Surrogate-model predictions

cubic BaO (100) with a tetragonal CdSnP2 (100) overlayer / estimated r2SCAN+rVV10 / ideal work of separation: 0.32 J/m²
P6/mmm YbSi2(11-21) on I41md TaP(103) / estimated r2SCAN+rVV10 / ideal work of separation: 1.93 J/m²
Fm-3m GdSb(100) on Immm V3B4(110) / estimated r2SCAN+rVV10 / ideal work of separation: 2.4 J/m²
P63/mmc NiSb(0001) on I41/amd BaCu2O2(100) / estimated r2SCAN+rVV10 (remark: this method failed a lab check: work of separation) / ideal work of separation: 1.73 J/m²
F-43m ZrCoBi(100) on P4/nmm NdOCl(001) / estimated r2SCAN+rVV10 / ideal work of separation: 0.6 J/m²
P63/mmc Be(0001) on R-3m CuCrO2(11-20) / estimated r2SCAN+rVV10 (remark: this method failed a lab check: work of separation) / ideal work of separation: 1.76 J/m²
CsCl-type PrHg (110) with an orthorhombic PtGe2 (101) overlayer / estimated r2SCAN+rVV10 / ideal work of separation: 2.28 J/m²
R-3m SrSn2As2(0001) on P63mc ZnS(10-10) [4H polytype] / estimated r2SCAN+rVV10 (remark: this method failed a lab check: work of separation) / ideal work of separation: 0.37 J/m²
P63/mmc Ti2InN(0001) on C2/c CaAl4O7(100) / estimated r2SCAN+rVV10 (remark: this method failed a lab check: work of separation) / ideal work of separation: 2.26 J/m²
rhombohedral Bi2Se3 (0001) with a cubic Laves phase HfMo2 (111) overlayer / estimated r2SCAN+rVV10 (remark: this method failed a lab check: work of separation) / ideal work of separation: 2.7 J/m²
P63/mmc Ru2B3(10-12) on Pm-3m LuPd(110) / estimated r2SCAN+rVV10 / ideal work of separation: 3.69 J/m²
orthorhombic Rh2O3 (010) with a NaTl-type LiGa (110) overlayer / estimated r2SCAN+rVV10 (remark: this method failed a lab check: work of separation) / ideal work of separation: 2.72 J/m²